Machine-learning estimates, not calculations

Calculations on the FeNi(001)/LaBi(100) interface with ML-r²SCAN+rVV10 yield a work of separation of 1.71 J/m².